Machine-learning estimates for possibly hypothetical materials (not simulated directly)

Al2SrSe2S2 (Cccm) by ML-hybrid DFT (HSE06) → electronic dielectric constant 4.49
Tl3VSe4 (thallium vanadium selenide) (I-43m) by ML-r2SCAN and r2SCAN+rVV10 → electronic dielectric constant 8.5